1. amorphous Se86Zr14 oxynitride with 14% N: ML-r2SCAN+rVV10 (remark: a learned potential made the glass) E 44.5 GPa
2. Ni3B2 [P4/mbm], (201) surface: ML-DFT-PBEsol E_vac − E_F 5.30 eV
3. Al2Ga3In [P4/mmm]: ML-DFT (r2SCAN) formation energy per atom 0.12 eV atom⁻¹
4. monolayer arsenene on Ta(111): ML-r2SCAN+rVV10 rigid work of separation 5.83 J/m^2
5. V3SiSe6 in bilayer form: ML-r2SCAN+rVV10 (remark: this method failed a lab check) work of adhesion 0.341 J/m^2
6. (001)-oriented Cs23Sb5Te4S9 surface [P-42m]: ML-r2SCAN+rVV10 ionization potential 2.16 eV
7. InGaP (In fraction 0.625)/GaAs, coherently strained to (001)-oriented AlAs0.4375P0.5625: ML-HSE06 + SOC (remark: this method failed a lab check) VBM of the first layer relative to the second layer -0.42 eV
8. (310)-oriented Be2SiSe2Br4 surface [Ibam]: ML-DFT (r2SCAN) surface energy γ 0.06 J/m^2